melt-quenched amorphous Ge₆Sb₅Si₄₂Te₄₇ | ML-r²SCAN with HSE06's shift (remark: a learned potential made the glass; this method failed a lab check) | estimated Tauc gap: 0.96 eV
melt-quenched amorphous Sn₀.₆₇Ga₀.₂₃Hf₀.₁O₁.₈₈₅ | ML-r²SCAN+rVV10 (remark: a learned potential made the glass) | Young's modulus: 133 GPa